According to ML-HSE06 + spin-orbit coupling, a Ga₀.₅₆₂₅In₀.₄₃₇₅As/Cd₀.₅₆₂₅Mg₀.₄₃₇₅S₀.₇₅Se₀.₂₅ heterostructure (substrate: ZnTe(110)) (remark: this method failed a lab check) has a valence-band offset (In₀.₄₃₇₅Ga₀.₅₆₂₅As minus Cd₀.₅₆₂₅Mg₀.₄₃₇₅S₀.₇₅Se₀.₂₅) of 1.5 eV.
At the ML-HSE06 + spin-orbit coupling level, an Al₀.₃₇₅In₀.₆₂₅P/Al₀.₃₁₂₅Ga₀.₆₈₇₅As₀.₇₅Sb₀.₂₅ heterostructure (substrate: Sn(110)) (remark: this method failed a lab check) shows a valence-band offset (In₀.₆₂₅Al₀.₃₇₅P minus Al₀.₃₁₂₅Ga₀.₆₈₇₅As₀.₇₅Sb₀.₂₅) of -0.6 eV.
At the ML-HSE06 + spin-orbit coupling level, In0.625Al0.1875Ga0.1875As/Zn0.375Mg0.625Se0.875Te0.125 on InP(001) (remark: this method failed a lab check) shows a valence-band offset (In₀.₆₂₅Al₀.₁₈₇₅Ga₀.₁₈₇₅As minus Zn₀.₃₇₅Mg₀.₆₂₅Se₀.₈₇₅Te₀.₁₂₅) of 1.1 eV.
According to ML-HSE06 + spin-orbit coupling, a Ge₀.₇₁₈₇₅Si₀.₂₈₁₂₅/Sn₀.₀₆₂₅Si₀.₉₃₇₅ heterostructure (substrate: Si₀.₉₃₇₅Ge₀.₀₆₂₅(001)) (remark: this method failed a lab check) has a valence-band offset (Si₀.₂₈₁₂₅Ge₀.₇₁₈₇₅ minus Si₀.₉₃₇₅Sn₀.₀₆₂₅) of 0.5 eV.
According to ML-HSE06 + spin-orbit coupling, an Al₀.₄₃₇₅In₀.₅₆₂₅As/Al₀.₀₆₂₅In₀.₉₃₇₅P heterostructure (substrate: InP(001)) (remark: this method failed a lab check) has a valence-band offset (In₀.₅₆₂₅Al₀.₄₃₇₅As minus In₀.₉₃₇₅Al₀.₀₆₂₅P) of 0.2 eV.
At the ML-HSE06 + spin-orbit coupling level, a Si₀.₅₆₂₅Ge₀.₄₀₆₂₅Sn₀.₀₃₁₂₅/Ga₀.₃₇₅Al₀.₆₂₅As heterostructure (substrate: AlAs(001)) (remark: this method failed a lab check) shows a valence-band offset (Si₀.₅₆₂₅Ge₀.₄₀₆₂₅Sn₀.₀₃₁₂₅ minus Al₀.₆₂₅Ga₀.₃₇₅As) of 0.6 eV.
According to ML-HSE06 + spin-orbit coupling, Al0.125Ga0.875Sb/AlAs0.5Sb0.5 on GaAs(110) (remark: this method failed a lab check) has a valence-band offset (Al₀.₁₂₅Ga₀.₈₇₅Sb minus AlAs₀.₅Sb₀.₅) of 0.9 eV.
According to ML-HSE06 + spin-orbit coupling, an In₀.₆₂₅Al₀.₂₅Ga₀.₁₂₅As/Ga₀.₀₆₂₅In₀.₉₃₇₅P heterostructure (substrate: InP(001)) (remark: this method failed a lab check) has a valence-band offset (In₀.₆₂₅Al₀.₂₅Ga₀.₁₂₅As minus In₀.₉₃₇₅Ga₀.₀₆₂₅P) of 0.3 eV.
According to ML-HSE06 + spin-orbit coupling, a ZnTe₀.₃₇₅S₀.₆₂₅/Hg₀.₁₂₅Zn₀.₄₃₇₅Cd₀.₀₆₂₅Mg₀.₃₇₅Se heterostructure (substrate: Ge(110)) (remark: this method failed a lab check) has a valence-band offset (ZnS₀.₆₂₅Te₀.₃₇₅ minus Hg₀.₁₂₅Zn₀.₄₃₇₅Cd₀.₀₆₂₅Mg₀.₃₇₅Se) of 0.5 eV.
At the ML-HSE06 + spin-orbit coupling level, an In₀.₁₈₇₅Al₀.₁₂₅Ga₀.₆₈₇₅As/In₀.₅Al₀.₃₇₅Ga₀.₁₂₅As₀.₉₃₇₅P₀.₀₆₂₅ heterostructure (substrate: GaAs(001)) (remark: this method failed a lab check) shows a valence-band offset (In₀.₁₈₇₅Al₀.₁₂₅Ga₀.₆₈₇₅As minus In₀.₅Al₀.₃₇₅Ga₀.₁₂₅As₀.₉₃₇₅P₀.₀₆₂₅) of 0.1 eV.
At the ML-HSE06 + spin-orbit coupling level, In0.375Ga0.625N/In0.25Al0.75As0.5P0.5 on ZnTe(001) (remark: this method failed a lab check) shows a valence-band offset (In₀.₃₇₅Ga₀.₆₂₅N minus In₀.₂₅Al₀.₇₅As₀.₅P₀.₅) of -0.1 eV.
According to ML-HSE06 + spin-orbit coupling, an Al₀.₇₅In₀.₂₅As/Ge₀.₈₇₅Si₀.₁₂₅ heterostructure (substrate: GaAs(001)) (remark: this method failed a lab check) has a valence-band offset (In₀.₂₅Al₀.₇₅As minus Si₀.₁₂₅Ge₀.₈₇₅) of -0.8 eV.